# Output of a DFT surrogate for materials that may not exist (not first-principles results)

ML-HSE06+SOC gives the AlSb0.4375As0.5625/GaAs heterojunction (substrate: AlSb(110)) (remark: this method failed a lab check) a hole barrier from the first layer into the second of -0.30 eV. ML-HSE06+SOC predicts that the Ge0.125Si0.875/Ge0.34375Si0.65625 heterojunction (substrate: Si0.125Ge0.875(110)) (remark: this method failed a lab check) has a hole barrier from the first layer into the second of -0.11 eV. ML-HSE06+SOC predicts that AlAs0.8125Sb0.1875/Zn0.5Mg0.5Se on InP(001) (remark: this method failed a lab check) has a hole barrier from the first layer into the second of 1.24 eV. ML-HSE06+SOC gives the Ga0.8125In0.1875As/Al0.25Ga0.75As0.8125P0.1875 heterojunction (substrate: In0.375Ga0.625P(001)) (remark: this method failed a lab check) a hole barrier from the first layer into the second of 0.34 eV.